| Compound | Space group | Functional | Predicted excess of the optical onset over the energy gap [eV] |
|---|---|---|---|
| Ba14Ca2S22Sn3 | Cmce | ML-r2SCAN+rVV10 shifted to the HSE06 gap | 0.20 |
| BS3Sc | Pnma | ML-r2SCAN shifted to the HSE06 gap | 0.18 |
| AgF6SeTl | Pmc2_1 | ML-r2SCAN shifted to the HSE06 gap | 0.17 |
| AsNa2S4Tl | I-4 | ML-r2SCAN+rVV10 shifted to the HSE06 gap | 0.18 |
| GeMgN2 | I-42d | ML-r2SCAN shifted to the HSE06 gap | 0.05 |
| F8Pd2Ti | C2/m | ML-r2SCAN+U shifted to the HSE06 gap | 0.08 |
| K2Cr2O7 | C2/c | ML-r2SCAN shifted to the HSE06 gap | 0.02 |
| Ag2Br14Ge3Na2Re | Pnma | ML-r2SCAN+rVV10 shifted to the HSE06 gap | 0.17 |
| Al2Cl8NaTl | R-3 | ML-r2SCAN+rVV10 shifted to the HSE06 gap | 0.07 |
| CsK2O5RbSb2 | Cm | ML-r2SCAN shifted to the HSE06 gap | 0.09 |
| Ca2O6Rb3U | C2/m | ML-r2SCAN+U shifted to the HSE06 gap | 0.93 |
| benjaminite (Ag3Bi7S12) | - | ML-r2SCAN shifted to the HSE06 gap + SOC | 0.21 |
| F6HgLiSc | P-31c | ML-r2SCAN shifted to the HSE06 gap | 0.60 |
| C2H8NO3As | P212121 | ML-r2SCAN+rVV10 shifted to the HSE06 gap | 0.12 |
| C8H2Cl5N | P2_1/m | ML-r2SCAN shifted to the HSE06 gap + SOC | 0.10 |
| F6LiPdRb2 | P1 | ML-r2SCAN shifted to the HSE06 gap | 0.07 |
| In4N13P3Si3 | P-43n | ML-r2SCAN shifted to the HSE06 gap | 0.58 |
| C16H19OP | Pc | ML-r2SCAN shifted to the HSE06 gap | 0.05 |
| O4SeZn | Pmn2_1 | ML-r2SCAN+U shifted to the HSE06 gap | 0.72 |
| Hf2Pd2AlBi | I-42d | ML-r2SCAN shifted to the HSE06 gap | 0.38 |
| BiGaO3 | P4mm | ML-r2SCAN+U shifted to the HSE06 gap | 1.03 |
| GaO4VY | P4_1 | ML-r2SCAN+U shifted to the HSE06 gap | 0.41 |
| C7H9NaO9W | P-1 | ML-r2SCAN+rVV10 shifted to the HSE06 gap | 0.06 |
| Ge11H15N3O2 | C2/c | ML-r2SCAN+rVV10 shifted to the HSE06 gap | 0.16 |
| N2NaP | I-42d | ML-r2SCAN shifted to the HSE06 gap | 0.54 |
| Tl2PbGeBr6 | C2/m | ML-r2SCAN+rVV10 shifted to the HSE06 gap | 0.13 |
| AgTaWO6 | P-31c | ML-r2SCAN shifted to the HSE06 gap | 0.20 |
| Na3InO3 | P-1 | ML-r2SCAN shifted to the HSE06 gap | 0.07 |
| Ac2BrH2P | P-3m1 | ML-r2SCAN shifted to the HSE06 gap | 0.37 |
| Ga4O9S3Sr8 | P-1 | ML-r2SCAN shifted to the HSE06 gap | 0.15 |
| C11H13N5 | C2/c | ML-r2SCAN+rVV10 shifted to the HSE06 gap | 0.06 |
| Al2P4Sr3 | Pnnm | ML-r2SCAN+rVV10 shifted to the HSE06 gap | 0.50 |